Crystal; Symmetry; Case; Method; Remark; Formation energy of the defect with the Fermi level at mid-gap, under growth conditions that favour it [eV]
Ca6HfO8; I41/a; interstitial H; an ML model of the study of a defect (r2SCAN, against HSE06's band edges); further charges may be stable; 1.0